Surrogate-model predictions

## baddeleyite-type hafnium dioxide, Co at an interstitial site neighboring Na at an interstitial site (Co(i)–Na(i))
surrogate hybrid DFT (HSE06) results
binding energy (positive if they attract) (Fermi level at mid-gap): -0.07 eV

## 4H-SiC (space group P63mc), Zn on Si's site next to interstitial O
ML-estimated hybrid DFT (HSE06) results
binding energy (positive if they attract) (Zn_Si(-2) + O_i(0) → Zn_Si–O_i(-2)): 0.13 eV